Properties predicted by machine learning for possibly hypothetical materials (not simulated directly)

| Formula | Symmetry | Case | Method | E_vac − EF [eV] |
|---|---|---|---|---|
| Fe3BGa | R-3m | (0001) surface | ML-r²SCAN | 4.79 |
| (101̄0)-oriented Hf₅InTi₃ surface | P6₃/mcm, #193 | - | ML-r²SCAN | 3.93 |
| Ti2Mn2Ru | P1 | (001) surface | ML-r²SCAN | 4.00 |
| (101)-oriented LaPt₂ZnSi surface | P4/nmm, #129 | - | ML-r²SCAN | 3.04 |